Within ML-DFT (r2SCAN), a neutral Ni vacancy in Sc2NiSi3 (space group P21/m) (Ni-rich) is found to have a formation energy of 1.84 eV.
Within ML-r2SCAN+U, neutral V_K in K3PO4·7H2O (space group No. 4) (potassium-rich environment) is found to have a formation energy of 5.02 eV.
Within ML-DFT (r2SCAN), neutral V_Te in Ga2GeTe (space group No. 122) (tellurium-rich environment) is found to have a formation energy of 3.35 eV.
Within ML-DFT (r2SCAN), a neutral C vacancy in Zr3NbC4 (space group Pm-3m) (C-rich) is found to have a formation energy of 0.49 eV.